(121) YRu5B2 surface (Immm) | ML-r²SCAN | work function: 4.44 eV
(010) CaSb2O6 surface (Pbcn), from the bulk band edges | ML-r²SCAN | ionization energy: 8.07 eV
Mn6GeSi (P-6m2) | ML-r²SCAN | predicted band gap: 0.00 eV
Rb2Cr2H4N7O4 (Cm) | ML-r2SCAN+rVV10 | mean electron effective mass: 10.3 m_e
Fr6K9Pu5O20 (P-1) | ML-r²SCAN | mean electron effective mass: 19.2 m_e
a-As12Se52Sn12Te24 | ML-r2SCAN+rVV10 (remark: a learned potential made the glass) | density: 4.94 g/cm³
Cs4SnO4 (Fddd) | ML-r2SCAN+U+rVV10 | shear modulus: 9.6 GPa
TiN(100)–monolayer Sb2Te3 interface | ML-r2SCAN+rVV10 | unrelaxed work of separation: 0.70 J/m²
Mg9Cu3Ni8PtAu3 (R3m) | ML-r²SCAN | shear modulus: 45.9 GPa
RhSn2 on top of AlN(0001) | ML-r²SCAN | interface energy: 2.05 J/m²
KCeMgO3 (Cmcm) | ML-r2SCAN+rVV10 | mean electron effective mass: 0.66 m_e
YTaO4 (P2/c), O vacancy hopping, ion charge: -2, path: the easiest | ML-r2SCAN on a learned potential's paths | migration barrier: 0.96 eV
LaInO3/SrHfxSn1−xO3 (x = 0.5) heterostructure, strained to KTaO3 (001) | an ML model of a dielectric-dependent hybrid+SOC (remark: this method failed a lab check) | hole barrier from the first layer into the second: 0.93 eV
Li3Ga4P2Ir3 (Fm-3m) | ML-r²SCAN | phonon-limited resistivity at 300 K: 57 μΩ cm
Ir(111)/InN(11-20) junction | ML-r2SCAN+rVV10 (remark: this method failed a lab check) | work of separation: 2.67 J/m²
AlxGa1−xN (x = 0.625)/InxAl1−xN (x = 0.3125) heterostructure, strained to ZnO (0001) | ML-HSE06+SOC (remark: this method failed a lab check) | hole barrier from the first layer into the second: -0.19 eV
monolayer SnO on HfTe2 | ML-r2SCAN+rVV10 with HSE06 band edges (remark: this method failed a lab check) | electron barrier: 2.63 eV
2L-ZrBr | ML-r2SCAN+rVV10 (remark: this method failed a lab check) | work of separation: 0.277 J/m²
CuAl2(101)/TaN(11-20) (P-62m) junction | ML-r2SCAN+rVV10 (remark: this method failed a lab check) | work of separation: 2.36 J/m²
PtCoO2(0001)/Ca2Si(011) junction | ML-r2SCAN+rVV10 (remark: this method failed a lab check) | work of separation: 4.59 J/m²
GaAs1−xSbx (x = 0.5)/InP heterostructure, strained to Ge (110) | ML-HSE06+SOC (remark: this method failed a lab check) | electron barrier from the first layer into the second: -0.18 eV
NdPdBi(110)/GaP(110) interface | ML-r2SCAN+rVV10 with HSE06 band edges (remark: 4f levels left out) | valence offset (film less substrate): 1.06 eV
Fe23O32 (C2/m), T = 300 K | ML-r2SCAN+U | isotopically pure lattice thermal conductivity: 6.9 W/(m K)
RuGa on top of GaN(10-10) | ML-r²SCAN | interface energy: 1.66 J/m²
a-Se76Ta24 | ML-r2SCAN with HSE06's shift (remark: a learned potential made the glass; this method failed a lab check) | predicted Tauc gap: 1.73 eV
fcc Al, dilute Sn dopant | ML-r²SCAN | heat of solution from its element: 1.14 eV
Rb5SnO4(OH) (C2/m) | ML-r²SCAN | electronic permittivity: 2.74
amorphous Hf57Ta26La14Fe3 oxide | ML-r2SCAN with HSE06's shift (remark: a learned potential made the glass; this method failed a lab check) | predicted Tauc gap: 4.92 eV
Ca4SbNTe (Cmcm), neutral V_Te, in the tellurium-rich limit | ML-r2SCAN+rVV10 | formation energy: 4.67 eV
CdxZn1−xO (x = 0.125)/In0.0625Al0.25Ga0.6875N heterostructure, strained to ZnO (0001) | ML-HSE06+SOC (remark: this method failed a lab check) | hole barrier from the first layer into the second: 0.22 eV
Pd(100)–monolayer WSi2N4 interface | ML-r2SCAN+rVV10 | unrelaxed work of separation: 0.71 J/m²
(11-1) Pt9SnSb2 surface (P2/m) | ML-r²SCAN | work function: 4.95 eV